A fitted model's guesses for possibly hypothetical materials (not first-principles results):

We ran ML-r²SCAN on OCu2Sn2 (C2/m) and found that its wavelength of the dip in reflectivity is 509 nm.

When Pt2PSi (Pmc2_1, no. 26) is calculated with ML-r²SCAN, the estimated energy gap including spin-orbit interaction is 0.00 eV.

We ran ML-r²SCAN on ordered In0.75Ga0.25Sn (P4/mmm, no. 123) and found that its DOS at the Fermi level (SOC included) is 0.480 per eV per atom.

When amorphous Si58Mg37Ca5 oxynitride with 15% N is calculated with ML-r²SCAN+rVV10 (remark: a learned potential made the glass), the mean bond length is 1.860 angstrom.